Task: estimate the ML-r2SCAN+rVV10 result for Sr3Mg9Cd4Te16 (P-1).
Answer: mean linear CTE at 300 K 8.6 ppm/K

Task: estimate the ML-HSE06+SOC result for In0.3125Ga0.6875P/In0.375Al0.625As0.6875P0.3125 on GaAs(001) (remark: this method failed a lab check).
Answer: conduction band step from In₀.₃₁₂₅Ga₀.₆₈₇₅P to In₀.₃₇₅Al₀.₆₂₅As₀.₆₈₇₅P₀.₃₁₂₅ -0.03 eV

Q: What does ML-r2SCAN give for the (100) surface of FeS2 (Pnnm) (from the bulk band edges)?
A: The IP is 5.82 eV.

Task: estimate the ML-r2SCAN+rVV10 result for HfMgF₆ (P2/c, No. 13).
Answer: formation energy per atom -3.92 eV atom⁻¹

Q: What does ML-r2SCAN give for SbW3 on amorphous HfO2 (remark: a learned potential made the glass)?
A: The work of adhesion Wad for rigid separation is 0.49 J/m^2.

Q: What does ML-r2SCAN give for NiGe on ZnSe(110)?
A: The interface energy E_int is 1.36 J/m^2.

Task: estimate the ML-r2SCAN+rVV10 result for Sc₄P₃S (001) (P4/mmm, No. 123).
Answer: γ_surf 0.92 J/m^2

Q: What does ML-r2SCAN+rVV10 give for an Au(111) coating on CuAl2-type Ni₂B(112) (remark: this method failed a lab check)?
A: The work of separation (WoS) is 2.89 J/m^2.

Task: estimate the ML-r2SCAN+rVV10 result for a Pt(001) coating on B-terminated rhombohedral MoB2-type MoB₂(0001) (remark: this method failed a lab check).
Answer: work of separation (WoS) 4.30 J/m^2

Q: What does ML-r2SCAN give for BaCdTeS (P63mc)?
A: The valence-band hole effective mass is 0.79 m_e.

Q: What does ML-r2SCAN+rVV10 give for a neutral phosphorus-site vacancy (V_{P}) in K₂Mg₃SiP₄ (Ibam, No. 72) (at the P-rich extreme)?
A: The formation energy is 3.03 eV.

Task: estimate the ML-r2SCAN+U result for SrMg₇Mn₅Hf₃O₂₄ (Cm, No. 8).
Answer: me* 3.0 m_e